Predictions of a model fitted to DFT for materials that may not exist.

Crystal; Space group; Functional; SOC-corrected r2SCAN band gap [eV]
AsBeKO4; Pna2_1, orthorhombic; ML-r²SCAN + SOC; 4.93
strontium chromium sulfide Sr4Cr2S7; P2_1/c, monoclinic; ML-r²SCAN + SOC; 1.35